Approximate values from a learned model for real and hypothetical materials (not first-principles results):

Calculations on Pd(001) on TiO2(001) (anatase structure) with ML-r²SCAN+rVV10 with HSE06 band edges yield an electron barrier of 0.64 eV. Calculations on an arsenic dopant on an oxygen site ($\mathrm{As_{O}}$) in lutetium orthovanadate in I4$_{1}$/a (at the chemical potential limit most favorable to the defect) with ML-r²SCAN with HSE06 band edges (remark: further charges may be stable) yield a formation energy with Fermi level in mid gap of 3.57 eV. Calculations on F on O's site in Ca3SnO in Pm-3m with ML-HSE06 (remark: further charges may be stable) yield a transition level above valence band (+1/0) of 0.29 eV. With ML-r2SCAN, we obtain for the (1 0 1) LuMn$_{2}$Zn$_{4}$ surface in I4/mmm a work function of 4.16 eV.